formula, space group, functional, bulk modulus [GPa]
CdGa4Sb4Se, Cm, ML-r2SCAN+rVV10, 54
AuPd3In7Ti2Ca3, "P-4, no. 81", ML-r2SCAN meta-GGA, 75